compound & symmetry & system & functional & remark & result \\
\hline
Ca2Zn2As3 & C2/m, #12 & V_Ca, defect formation energy minimized over growth conditions & ML-r2SCAN with HSE06 band edges & further charges may be stable & midgap formation energy 0.48 eV \\
CdMgO2 & Pna21, #33 & V_O, defect formation energy minimized over growth conditions & ML-r2SCAN with HSE06 band edges & further charges may be stable & midgap formation energy 0.62 eV \\
MgBe3S4 & R3m, #160 & S_Mg, defect formation energy minimized over growth conditions & ML-r2SCAN with HSE06 band edges & further charges may be stable & midgap formation energy 1.59 eV \\
Cu2ZnSiS4 & I-42m & interstitial H & an ML model of the study of a defect (r2SCAN, against HSE06's band edges) & further charges may be stable & formation energy of the defect with the Fermi level at mid-gap, under growth conditions that favour it 2.06 eV \\
Sr2Zn2As3 & C2/m, #12 & Si_As, defect formation energy minimized over growth conditions & ML-r2SCAN with HSE06 band edges & further charges may be stable & midgap formation energy 1.72 eV \\
YCuO2 & P63/mmc, #194 & O_i, defect formation energy minimized over growth conditions & ML-r2SCAN with HSE06 band edges & further charges may be stable & midgap formation energy 0.57 eV \\
ZrVGa3Bi4O15 & P-1, #2 & Li_i & an ML model of the study of a defect (r2SCAN, against HSE06's band edges) & further charges may be stable & formation energy of the defect with the Fermi level at mid-gap, under growth conditions that favour it 0.63 eV \\
MnAlSi & I4mm, #107 & H_i, defect formation energy minimized over growth conditions & ML-r2SCAN with HSE06 band edges & further charges may be stable & midgap formation energy 1.72 eV \\
V2O5 & Pnma, #62 & Mo_V & an ML model of the study of a defect (r2SCAN+rVV10, against HSE06's band edges) & further charges may be stable & formation energy of the defect with the Fermi level at mid-gap, under growth conditions that favour it -0.82 eV \\
Cd3Se2S & Cc, #9 & Cl_i & an ML model of the study of a defect (r2SCAN+rVV10, against HSE06's band edges) & further charges may be stable & formation energy of the defect with the Fermi level at mid-gap, under growth conditions that favour it 1.98 eV \\
Ca2AlOsO6 & P21/c, #14 & V_O, defect formation energy minimized over growth conditions & ML-r2SCAN+rVV10 with HSE06 band edges & further charges may be stable & midgap formation energy 2.26 eV \\
InTe & R-3m, #166 & Sb_Te, defect formation energy minimized over growth conditions & ML-r2SCAN+rVV10 with HSE06 band edges & further charges may be stable & midgap formation energy 0.31 eV \\
NaBa3SiS3 & I-43m, #217 & N_S & an ML model of the study of a defect (r2SCAN, against HSE06's band edges) & further charges may be stable & formation energy of the defect with the Fermi level at mid-gap, under growth conditions that favour it 2.14 eV \\
Mg2Si2AsP3 & C2, #5 & S_P, defect formation energy minimized over growth conditions & ML-r2SCAN with HSE06 band edges & further charges may be stable & midgap formation energy 0.92 eV \\
SnS2 & R-3m & B on Sn's site, in the growth that favours it most & ML-r2SCAN+rVV10 with HSE06 band edges & further charges may be stable & midgap formation energy 1.74 eV \\
Be9ZnCd3HgTe14 & P21, #4 & Hg_Zn, defect formation energy minimized over growth conditions & ML-r2SCAN+rVV10 with HSE06 band edges & further charges may be stable & midgap formation energy 0.02 eV \\
Mg3Al2N4 & C2/c, #15 & Ni_i & an ML model of the study of a defect (r2SCAN, against HSE06's band edges) & further charges may be stable & formation energy of the defect with the Fermi level at mid-gap, under growth conditions that favour it 2.92 eV \\
KAsF6 & R-3m, #166 & Te_As, defect formation energy minimized over growth conditions & ML-r2SCAN with HSE06 band edges & further charges may be stable & midgap formation energy 0.01 eV \\
BaWO4 & I41/a, #88 & O_i, defect formation energy minimized over growth conditions & ML-r2SCAN with HSE06 band edges & further charges may be stable & midgap formation energy 1.99 eV \\
K2Y4Sn2S11 & P4/ncc, #130 & H_i, defect formation energy minimized over growth conditions & ML-r2SCAN+rVV10 with HSE06 band edges & further charges may be stable & midgap formation energy 0.93 eV \\
Cu2ZnSiSe2S2 & C2, #5 & Cr_Cu & an ML model of the study of a defect (r2SCAN, against HSE06's band edges) & further charges may be stable & formation energy of the defect with the Fermi level at mid-gap, under growth conditions that favour it 1.67 eV \\
Sr3Sc4O9 & R-3m & O vacancy, in the growth that favours it most & ML-r2SCAN with HSE06 band edges & further charges may be stable & midgap formation energy -1.46 eV \\
SrScTaO5 & C2/c, #15 & Ta_Sc, defect formation energy minimized over growth conditions & ML-r2SCAN with HSE06 band edges & further charges may be stable & midgap formation energy -2.52 eV \\
Ga2Sc2SbAs3 & C2, #5 & H_i & an ML model of the study of a defect (r2SCAN+rVV10, against HSE06's band edges) & further charges may be stable & formation energy of the defect with the Fermi level at mid-gap, under growth conditions that favour it 1.36 eV \\
Gd3NiAlS7 & P63, #173 & C_S, defect formation energy minimized over growth conditions & ML-r2SCAN+rVV10 with HSE06 band edges & further charges may be stable & midgap formation energy 4.13 eV \\
ZnInGaO4 & R3m & Li on Zn's site, in the growth that favours it most & ML-r2SCAN with HSE06 band edges & further charges may be stable & midgap formation energy 1.29 eV \\
ZnBe3Se4 & P-43m, #215 & Cu_Zn & an ML model of the study of a defect (r2SCAN, against HSE06's band edges, with one trapped carrier's self-interaction removed) & further charges may be stable & formation energy of the defect with the Fermi level at mid-gap, under growth conditions that favour it -0.22 eV \\
MgH2 & Pnma & interstitial H, in the growth that favours it most & ML-r2SCAN with HSE06 band edges & further charges may be stable & midgap formation energy 1.58 eV \\
SiB3 & Imma & interstitial Cl & an ML model of the study of a defect (r2SCAN, against HSE06's band edges) & further charges may be stable & formation energy of the defect with the Fermi level at mid-gap, under growth conditions that favour it 3.71 eV \\
La3AlGaPO10 & P-1, #2 & V_Ga, defect formation energy minimized over growth conditions & ML-r2SCAN with HSE06 band edges & further charges may be stable & midgap formation energy 0.18 eV \\
Ag2MgGeTe4 & I-42m & interstitial Cl & an ML model of the study of a defect (r2SCAN+rVV10, against HSE06's band edges) & further charges may be stable & formation energy of the defect with the Fermi level at mid-gap, under growth conditions that favour it 1.93 eV \\
Cd2Si2AsP3 & C2 & interstitial Cu & an ML model of the study of a defect (r2SCAN, against HSE06's band edges) & further charges may be stable & formation energy of the defect with the Fermi level at mid-gap, under growth conditions that favour it 1.36 eV \\